Output of a DFT surrogate for materials that may not exist (not simulated directly)

ML-r²SCAN predicts that the (001) surface of CaAgAl3 (space group Cmcm) has a r2SCAN-calculated hydrogen adsorption energy ΔE_H of -0.5 eV. ML-HSE06 predicts that polylithionite-1M (KLi2AlSi4O10F2) (space group C2, no. 5) has an estimated energy band gap of 7.2 eV. ML-r²SCAN+rVV10 with HSE06 band edges gives triclinic In4Sn3O12 (001) grown on cubic lutetium oxide (110) a VBO (film relative to the substrate) of -0.6 eV. ML-HSE06 gives rhombohedral TlBiO3 (space group R-3, no. 148) a high-frequency dielectric constant ε_∞ of 5.8. ML-r²SCAN predicts that orthorhombic Sr4Zn3Ga2Sn4Rh2 (space group Pmmm, no. 47) has an unscreened plasma frequency of 3.3 eV. ML-r²SCAN with hybrid band edges gives the 1L molybdenum disulfide–amorphous Zr0.6Lu0.4O1.8 interface (remark: a learned potential made the glass; this method failed a lab check) a conduction-band offset ΔE_c (insulator relative to the semiconductor) of 2.6 eV. ML-r²SCAN, quasi-harmonic to first order predicts that trigonal Ce6Y3Al2N9 (space group P-31m, no. 162) has a mean linear thermal expansion coefficient at 300 K from r2SCAN of 9 10⁻⁶/K. ML-r²SCAN+rVV10 gives Pt3Sn (111) in contact with ruthenium dioxide (100) (rutile type) (remark: this method failed a lab check) an ideal work of separation of 1.6 J/m^2. ML-HSE06 predicts that Nd_Mo in hexagonal MoSeS (molybdenum sulfoselenide) (space group P-6m2, no. 187) (remark: further charges may be stable; 4f levels left out) has a transition level ε(−/0) measured from the VBM of 0.2 eV. ML-HSE06 with spin–orbit coupling gives an In0.1875Al0.125Ga0.6875As0.625P0.375/AlAs0.3125P0.6875 heterostructure on GaAs(001) (remark: this method failed a lab check) a VBO (first layer relative to the second layer) of 0.6 eV. ML-r²SCAN gives orthorhombic Ag4Cl3O4F3 (space group Cmcm, no. 63) a formation energy of -0.4 eV atom⁻¹. ML-r²SCAN gives the (10-10) trigonal SnZr4O9 surface (space group P321, no. 150) an E_surf of 1.0 J/m^2.